Estimated by a model fitted to DFT

Crystal & Symmetry & System & Functional & Result \\
\hline
hexagonal La$_2$O$_3$ & - & iron atom occupying a lanthanum lattice site neighboring a chlorine atom occupying an oxygen lattice site (FeLa–ClO) & ML-estimated DFT-HSE06 & association energy (> 0 is attractive) for n-type limit, E$_F$ = E$_c$ 0.99 eV \\
4H-SiC & - & interstitial nickel atom neighboring an interstitial hydrogen atom (Ni$_\text{i}$–H$_\text{i}$) & estimated DFT-HSE06 & association energy (> 0 is attractive) for (H$_\text{i}$–Ni$_\text{i}$) (q = +2) from H$_\text{i}$ (q = +1) + Ni$_\text{i}$ (q = +1) -0.19 eV \\
zinc-blende InP & F$\bar{4}$3m, No. 216 & interstitial sodium atom neighboring a nitrogen atom occupying a phosphorus lattice site (Na$_\text{i}$–N$_\text{P}$) & ML-DFT-HSE06 & association energy (> 0 is attractive) for (N$_\text{P}$–Na$_\text{i}$) (q = +1) from N$_\text{P}$ (q = 0) + Na$_\text{i}$ (q = +1) -0.01 eV \\
α-quartz SiO$_2$ & P3$_2$21, No. 154 & phosphorus atom occupying a silicon lattice site neighboring a germanium atom occupying a silicon lattice site (PSi–GeSi) & estimated DFT-HSE06 & association energy (> 0 is attractive) for (Ge$_\text{Si}$–P$_\text{Si}$) (q = -1) from Ge$_\text{Si}$ (q = 0) + P$_\text{Si}$ (q = -1) 1.11 eV \\
HfZrO$_4$ & Pc, No. 7 & rhenium atom occupying a zirconium lattice site neighboring an aluminum atom occupying a hafnium lattice site (ReZr–AlHf), ordered alloy & surrogate DFT-HSE06 & association energy (> 0 is attractive) for (Al$_\text{Hf}$–Re$_\text{Zr}$) (q = -1) from Al$_\text{Hf}$ (q = -1) + Re$_\text{Zr}$ (q = 0) 0.1 eV \\
HfSiO4 & I41/amd & Nb on Hf's site next to interstitial K & ML-DFT-HSE06 & association energy (> 0 is attractive) for neutral defects 2.68 eV \\
θ-Al2O3 & C2/m & Zn on Al's site next to interstitial Be & estimated DFT-HSE06 & association energy (> 0 is attractive) for neutral defects 4.4 eV \\
diamond-cubic Ge & Fd$\bar{3}$m, No. 227 & substitutional arsenic dopant neighboring a substitutional silver dopant (AsGe–AgGe) & ML-predicted DFT-HSE06 & association energy (> 0 is attractive) for neutral defects 1.38 eV \\
diamond (C) & - & substitutional tin dopant neighboring a substitutional scandium dopant (SnC–ScC) & ML-DFT-HSE06 & association energy (> 0 is attractive) for (Sc$_\text{C}$–Sn$_\text{C}$) (q = -1) from Sc$_\text{C}$ (q = -1) + Sn$_\text{C}$ (q = 0) -0.69 eV \\
diamond cubic Si & Fd-3m & Pd on Si's site next to a vacancy of Si & estimated DFT-HSE06 & association energy (> 0 is attractive) for E$_F$ = E$_v$ + E$_g$/2 2.93 eV \\
2H-MoS$_2$ & - & interstitial potassium atom neighboring a copper atom occupying a molybdenum lattice site (K$_\text{i}$–Cu$_\text{Mo}$) & ML-DFT-HSE06 & association energy (> 0 is attractive) for neutral defects 1.87 eV \\
cubic Y$_2$O$_3$ & - & interstitial cobalt atom neighboring a boron atom occupying an yttrium lattice site (Co$_\text{i}$–B$_\text{Y}$) & ML-estimated DFT-HSE06 & association energy (> 0 is attractive) for (B$_\text{Y}$–Co$_\text{i}$) (q = -3) from B$_\text{Y}$ (q = -2) + Co$_\text{i}$ (q = -1) 1.37 eV \\
monoclinic ZrO$_2$ & - & interstitial iron atom neighboring a hafnium atom occupying a zirconium lattice site (Fe$_\text{i}$–Hf$_\text{Zr}$) & surrogate DFT-HSE06 & association energy (> 0 is attractive) for (Hf$_\text{Zr}$–Fe$_\text{i}$) (q = 0) from Hf$_\text{Zr}$ (q = 0) + Fe$_\text{i}$ (q = 0) 0.04 eV \\
ferroelectric orthorhombic HfO$_2$ & - & interstitial iron atom neighboring a silver atom occupying a hafnium lattice site (Fe$_\text{i}$–Ag$_\text{Hf}$) & ML-DFT-HSE06 & association energy (> 0 is attractive) for (Ag$_\text{Hf}$–Fe$_\text{i}$) (q = -1) from Ag$_\text{Hf}$ (q = -3) + Fe$_\text{i}$ (q = +2) 2.04 eV \\
wurtzite GaN & - & interstitial nickel atom neighboring a hafnium atom occupying a gallium lattice site (Ni$_\text{i}$–Hf$_\text{Ga}$) & ML-estimated DFT-HSE06 & association energy (> 0 is attractive) for (Hf$_\text{Ga}$–Ni$_\text{i}$) (q = +1) from Hf$_\text{Ga}$ (q = +1) + Ni$_\text{i}$ (q = 0) 0.15 eV \\
bixbyite In$_2$O$_3$ & - & interstitial fluorine atom neighboring an interstitial chlorine atom (F$_\text{i}$–Cl$_\text{i}$) & ML-DFT-HSE06 & association energy (> 0 is attractive) for (Cl$_\text{i}$–F$_\text{i}$) (q = +1) from Cl$_\text{i}$ (q = +1) + F$_\text{i}$ (q = 0) 0.31 eV \\
wurtzite AlN & P63mc & Te on N's site next to interstitial Ni & ML-predicted DFT-HSE06 & association energy (> 0 is attractive) for E$_F$ = E$_v$ + E$_g$/2 0.47 eV \\
h-BN & P6$_3$/mmc, No. 194 & tungsten atom occupying a boron lattice site neighboring an iron atom occupying a boron lattice site (WB–FeB) & ML-DFT-HSE06 & association energy (> 0 is attractive) for (Fe$_\text{B}$–W$_\text{B}$) (q = +3) from Fe$_\text{B}$ (q = 0) + W$_\text{B}$ (q = +3) 0.42 eV \\
CuAu-I ordered InGaAs$_2$ & P$\bar{4}$m2, No. 115 & manganese atom occupying a gallium lattice site neighboring a fluorine atom occupying an arsenic lattice site (MnGa–FAs), ordered alloy & ML-estimated DFT-HSE06 & association energy (> 0 is attractive) for neutral defects 1.4 eV \\
2H-WS$_2$ & - & titanium atom occupying a tungsten lattice site neighboring a fluorine atom occupying a sulfur lattice site (TiW–FS) & surrogate DFT-HSE06 & association energy (> 0 is attractive) for (F$_\text{S}$–Ti$_\text{W}$) (q = -1) from F$_\text{S}$ (q = +1) + Ti$_\text{W}$ (q = -2) 1.78 eV \\
zinc-blende SiGe & - & nickel atom occupying a silicon lattice site neighboring a magnesium atom occupying a germanium lattice site (NiSi–MgGe), ordered alloy & ML-DFT-HSE06 & association energy (> 0 is attractive) for E$_F$ = E$_v$ + E$_g$/2 0.66 eV \\
cubic GaAs & - & scandium atom occupying a gallium lattice site neighboring a barium atom occupying a gallium lattice site (ScGa–BaGa) & ML-DFT-HSE06 & association energy (> 0 is attractive) for neutral defects 0.09 eV \\
beta-Ga2O3 & C2/m & Li on Ga's site next to Mo on Ga's site & ML-estimated DFT-HSE06 & association energy (> 0 is attractive) for (Li$_\text{Ga}$–Mo$_\text{Ga}$) (q = -1) from Li$_\text{Ga}$ (q = -2) + Mo$_\text{Ga}$ (q = +1) 1.05 eV \\
rutile SnO$_2$ & - & interstitial hydrogen atom neighboring a potassium atom occupying a tin lattice site (H$_\text{i}$–K$_\text{Sn}$) & ML-predicted DFT-HSE06 & association energy (> 0 is attractive) for (K$_\text{Sn}$–H$_\text{i}$) (q = -2) from K$_\text{Sn}$ (q = -3) + H$_\text{i}$ (q = +1) 1.87 eV \\